Estimates, from a fitted model

Columns: ML-estimated bulk modulus [gigapascals]; ML-estimated Debye temperature [K]
Pr₄Cd₂S₅ (P3̄m1, no. 164) | 65 250
CePPt | 114 250
diphosphorus trisulfide | 13.7 230
Fe₀.₉₂Al₀.₀₈ | 147 440
Ge4Fe3 | 134 400
Pr2SO6 | 111 390
Dy₀.₇Er₀.₃ | 41.9 180
KCdBr3 | 20.2 150